Estimates, from a fitted model

ML-estimated band gap [electron volts]:
Be0.42Zn0.58O (P63mc, #186): 4.7
Ga2S4Sr: 4.0
O0.21PdS0.79: 0.9
Te4Tl2Zn3: 1.4
BaCdTeS4: 2.3
K0.099Na0.011H0.15MnO2.05: 1.3
AgBiPb0.9Ta0.1Se3: 0.44
MnS6Sb2: 1.2
S6SbTl9: 1.2
K2Hg2.4Cd0.6Sn2S8: 2.4
AgErO6Sb2 (P2/c, #13): 2.6
SrHf0.24Ti0.76O3: 3.3
Al0.1188B0.0012Ga0.38In0.5P: 2.0
ZnSb0.9Bi0.1: 0.52
Bi3In4Se10: 0.9
Li0.1Na0.9AsSe2: 1.7